Surrogate-model predictions

compound, functional, remark, result
Fd-3m PrPt2(100) on Pm-3m Ni3Si(100), ML-predicted r²SCAN+rVV10, -, work of separation per unit area 3.7 J/m^2
cubic CuI(110) on cubic Rb2O(111), ML-predicted r²SCAN+rVV10, -, work of separation per unit area 0.32 J/m^2
Pm-3n W(100) on Fm-3m Ni(111), ML-predicted r²SCAN+rVV10, -, work of separation per unit area 5.05 J/m^2
P-3m1 Ta2C(01-11) on P63/mmc Tm(10-10), ML-predicted r²SCAN+rVV10, -, work of separation per unit area 3.15 J/m^2
Be(0001) on top of N-terminated tungsten carbide-structured TaN(10−12), ML-predicted r²SCAN+rVV10, "this method has passed no lab check, and failed one on pairs that react", interface separation energy 2.92 J/m^2
delafossite PtCoO2(0001) on cubic CoAl(110), ML-predicted r²SCAN+rVV10, -, work of separation per unit area 5.78 J/m^2
Mn5Si3-type Ti5Si3(10-10) on cubic TaIr3(100), ML-predicted r²SCAN+rVV10, -, work of separation per unit area 5.54 J/m^2
tetragonal Ta5Si3(101) on hexagonal GaN(11-20), ML-predicted r²SCAN+rVV10, this method failed a lab check: work of separation, work of separation per unit area 2.93 J/m^2
orthorhombic InS(101) on cubic ZnGa2O4(111), ML-predicted r²SCAN+rVV10, -, work of separation per unit area 2.11 J/m^2
orthorhombic V6Si5(010) on monoclinic ScTaO4(010), ML-predicted r²SCAN+rVV10, this method failed a lab check: work of separation, work of separation per unit area 1.26 J/m^2
cubic Pd3Sn(111) on rhombohedral Sb(0001), ML-predicted r²SCAN+rVV10, -, work of separation per unit area 1.32 J/m^2
cubic Ir(111) on orthorhombic perovskite SrNbO3(010), ML-predicted r²SCAN+rVV10, -, work of separation per unit area 3.18 J/m^2
I4/mmm Na4OI2(001) on P4/nmm BaHfN2(001), ML-predicted r²SCAN+rVV10, -, work of separation per unit area 0.26 J/m^2
rutile-type IrO2(110) on face-centered cubic Al(100), ML-predicted r²SCAN+rVV10, -, work of separation per unit area 3.98 J/m^2
FeB-type ZrGe(001) on corundum-type Cr2O3(01-12), ML-predicted r²SCAN+rVV10, this method failed a lab check: work of separation, work of separation per unit area 1.59 J/m^2
Ir(111) on MgO(110) (rock salt structure), ML-predicted r²SCAN+rVV10, this method failed a lab check: a work of adhesion's change between two substrates, interface separation energy 2.16 J/m^2